Estimates from a network trained on simulations for real and hypothetical materials (not first-principles results):

BaSnF4 (P4/nmm), interstitial Ag, in the growth that favours it most | ML-r²SCAN+rVV10 with HSE06 band edges (remark: further charges may be stable) | formation energy with Fermi level in mid gap: 1.43 eV
Pt(111)/single-layer phosphorene | ML-r²SCAN+rVV10 | unrelaxed work of separation: 2.96 J/m²
amorphous Zr93Ba7 oxynitride with 40% N | ML-r²SCAN+rVV10 (remark: a learned potential made the glass) | density: 5.52 g/cm³
BaTi2O5(10-1) (C2)/RbLuS2(0001) (R-3m) | ML-r²SCAN+rVV10 (remark: this method failed a lab check) | work of separation: 0.48 J/m²
Ba6H8S(10-11) surface (R-3) | ML-r²SCAN+rVV10 | work function: 2.29 eV
Ca(100) (Fm-3m)/PdSe2(001) (Pbca) | ML-r²SCAN+rVV10 (remark: this method failed a lab check) | work of separation: 2.61 J/m²
zeta-Zn13Mn, neutral V_Mn, Mn-rich | ML-r2SCAN meta-GGA | formation energy: 0.83 eV
Sr3P3N7 (P2/c), neutral V_N, N-rich | ML-r2SCAN meta-GGA | formation energy: 3.49 eV
Mn4Al4Si3Ni2B8 (P2/m) | ML-r2SCAN meta-GGA | formation energy: -0.29 eV per atom
Au2La (Fd-3m) | ML-r2SCAN meta-GGA | phonon-limited resistivity at 300 K: 44.2 μΩ cm
(La2O3)0.587(WO3)0.222(HfO2)0.19 glass | ML-r²SCAN+rVV10 (remark: a learned potential made the glass) | density: 6.73 g/cm³
a-ZrO2–AlSi interface | ML-r2SCAN meta-GGA (remark: a learned potential made the glass) | unrelaxed work of separation: 2.43 J/m²